Estimated by a model fitted to DFT

Interstitial Fe in the first coordination shell of Mn on the Al sublattice in α-Al2O3 (R-3c) was studied in ML-estimated HSE06 (remark: shallow levels aren't counted), where its ε(0/-1) − E_V equals 5.65 eV.

Within ML-estimated HSE06, a Ni_i interstitial beside S substituting for N in wurtzite AlN (P63mc) (remark: shallow levels aren't counted) is found to have a transition level above valence band (+2/+1) of 1.84 eV.

The 1NN complex of interstitial K with C substituting for O in monoclinic HfO2 was studied in ML-HSE06 (remark: shallow levels aren't counted), where its (+4/+2) level measured from the valence band maximum equals 2.61 eV.

Within ML-predicted HSE06, a Fe_i interstitial beside a Cu_i interstitial in cubic BN (remark: shallow levels aren't counted) is found to have a +1/0 level relative to the VBM of 4.25 eV.

Within ML-estimated HSE06, an aluminum-for-carbon substitution complexed with a vanadium-for-silicon substitution in 4H-carborundum (remark: shallow levels aren't counted) is found to have a (-/2-) double acceptor level above the valence band of 2.97 eV.

Interstitial O next to interstitial vanadium (V, which isn't a vacancy) in beta-Ga2O3 (C2/m) was studied in ML-HSE06 (remark: shallow levels aren't counted), where its (+/0) donor level above the valence band equals 3.05 eV.

A nearest-neighbor pair of Zr substituting for Si and Y in place of one Si atom in hafnon (HfSiO4) was studied in ML-HSE06 (remark: shallow levels aren't counted), where its transition level above valence band (0/-1) equals 1.22 eV.

Si on O's site next to W on Zr's site in monoclinic ZrO2 was studied in ML-predicted HSE06 (remark: shallow levels aren't counted), where its +8/+6 thermodynamic level (from VBM) equals 1.8 eV.